# Predictions of a model fitted to DFT for possibly hypothetical materials (not simulated directly)

[ML-r2SCAN meta-GGA] La7Al2AgN2O11 [Pmm2]: incompressibility = 126 GPa
[ML-r2SCAN meta-GGA] Cu3PbO4 [Cm]: incompressibility = 71 GPa